Properties predicted by machine learning (not first-principles results)

ML-r2SCAN+rVV10 with HSE06 band edges run on InAs(110) [F-43m] on K2HgO2(001) [I4/mmm] finished: valence offset (film less substrate) = -0.16 eV
ML-r2SCAN+rVV10 with HSE06 band edges run on ZnS(110) [F-43m] on CaMg2Bi2(10-11) [P-3m1] finished: valence offset (film less substrate) = -2.59 eV
ML-r2SCAN+rVV10 with HSE06 band edges run on R-3m B6P(10-11) on I41/amd Mg2NF(001) finished: valence offset (film less substrate) = -0.02 eV
ML-r2SCAN+rVV10 with HSE06 band edges run on I4/mmm Ca4As2O(103) on F-43m BP(110) finished: valence offset (film less substrate) = 0.89 eV
ML-r2SCAN+rVV10 with HSE06 band edges run on P-4m2 Si3Ge(112) [diamond structure (110)] on Pnma SrCaSn(100) finished: valence offset (film less substrate) = -0.14 eV
ML-r2SCAN+rVV10 with HSE06 band edges run on PtF4(010) [Fdd2] on RbIO3(11-20) [R3m] finished: valence offset (film less substrate) = -1.43 eV
ML-r2SCAN+rVV10 with HSE06 band edges run on Sb2Te2Se(0001) [R-3m] on ZnTe(111)A [F-43m], fit 2 finished: valence offset (film less substrate) = -0.29 eV
ML-r2SCAN+rVV10 with HSE06 band edges run on Tl2O(0001) [R-3m] on CsCl(110) [Pm-3m] finished: valence offset (film less substrate) = 1.87 eV
ML-r2SCAN+rVV10 with HSE06 band edges run on BaI2(001) [Pnma] on Mg4Ta2O9(0001) [P-3c1] finished: valence offset (film less substrate) = 1.68 eV
ML-r2SCAN+rVV10 with HSE06 band edges run on Sb2Te3(0001) [R-3m] on BaSnO3(100) [Pm-3m] finished: valence offset (film less substrate) = 1.60 eV
ML-r2SCAN+rVV10 with HSE06 band edges run on YOF(01-12) [R-3m] on ScAl3N4(010) [Cm] [wurtzite (11-20)] finished: valence offset (film less substrate) = -1.86 eV
ML-r2SCAN+rVV10 with HSE06 band edges run on LaSF(101) [P4/nmm] on SrH2(011) [Pnma] finished: valence offset (film less substrate) = -0.06 eV
ML-r2SCAN+rVV10 with HSE06 band edges run on BAs(110) [F-43m] on LiZnN(100) [F-43m] finished: valence offset (film less substrate) = 0.26 eV
ML-r2SCAN+rVV10 with HSE06 band edges run on Sb2Se3(100) [Pnma] on InAs(110) [F-43m] finished: valence offset (film less substrate) = -0.69 eV
ML-r2SCAN+rVV10 with HSE06 band edges run on Ca2Pt3O8(0001) [R-3m] on SrTiO3(110) [Pm-3m] finished: valence offset (film less substrate) = 1.64 eV
ML-r2SCAN+rVV10 with HSE06 band edges run on SrP(10-10) [P-62m] on GaAs(100) [F-43m], fit 2 finished: valence offset (film less substrate) = -0.15 eV
ML-r2SCAN+rVV10 with HSE06 band edges run on Sr2In2O5(100) [Ima2] on La2Sn2O7(100) [Fd-3m] finished: valence offset (film less substrate) = 1.60 eV
ML-r2SCAN+rVV10 with HSE06 band edges run on KPrS2(0001) [R-3m] on LuNbO4(010) [C2/c] (remark: 4f levels left out) finished: valence offset (film less substrate) = 4.53 eV
ML-r2SCAN+rVV10 with HSE06 band edges run on CsBr(110) [Pm-3m] on RbErO2(0001) [R-3m] (remark: 4f levels left out) finished: valence offset (film less substrate) = -3.57 eV
ML-r2SCAN+rVV10 with HSE06 band edges run on InP(111)A [F-43m] on GaSe(0001) [P-6m2] finished: valence offset (film less substrate) = 0.89 eV
ML-r2SCAN+rVV10 with HSE06 band edges run on InPO4(011) [Cmcm] on SrN6(113) [Fddd] finished: valence offset (film less substrate) = -1.03 eV
ML-r2SCAN+rVV10 with HSE06 band edges run on AlN(11-20) [P6_3mc] on HfO2(111) [P2_1/c] finished: valence offset (film less substrate) = 0.88 eV
ML-r2SCAN+rVV10 with HSE06 band edges run on RbF(100) [Fm-3m] on CaTe(100) [Fm-3m] finished: valence offset (film less substrate) = -5.57 eV
ML-r2SCAN+rVV10 with HSE06 band edges run on InP(110) [F-43m] on Pr2O2S(0001) [P-3m1], fit 2 (remark: 4f levels left out) finished: valence offset (film less substrate) = 1.14 eV